Estimates for ideal, clean interfaces

Task: estimate the estimated r2SCAN+rVV10 result for perovskite LaLuO3 (001)/cubic CsBr (110).
Answer: work of separation 0.71 J/m²

Q: What does estimated r2SCAN+rVV10 give for hexagonal NaO (10-10)/rhombohedral Ba2BiSbO6 (11-20)?
A: The work of separation is 1.34 J/m².

Q: What does estimated r2SCAN+rVV10 give for TaN (10-10) (P-62m)/cubic C (111) (remark: this method failed a lab check: work of separation)?
A: The work of separation is 4.98 J/m².

Task: estimate the estimated r2SCAN+rVV10 result for L12 VIr3 (100)/cubic Cs2TeBr6 (100) (remark: this method failed a lab check: work of separation).
Answer: work of separation 0.58 J/m²

Q: What does estimated r2SCAN+rVV10 give for orthorhombic RuB2 (100)/rhombohedral AlF3 (0001) (remark: this method failed a lab check: work of separation)?
A: The work of separation is 0.97 J/m².

Q: What does estimated r2SCAN+rVV10 give for tetragonal TiAlN2 (001) [rock salt (100)]/cubic Li2Se (110) (remark: this method failed a lab check: work of separation)?
A: The work of separation is 0.86 J/m².

Q: What does estimated r2SCAN+rVV10 give for cubic ZrMo2 (110)/A15 Nb3Te (110)?
A: The work of separation is 6.37 J/m².

Task: estimate the estimated r2SCAN+rVV10 result for bcc V (110)/ferroelectric orthorhombic ZrO2 (100) (remark: this method failed a lab check: work of separation).
Answer: work of separation 2.92 J/m²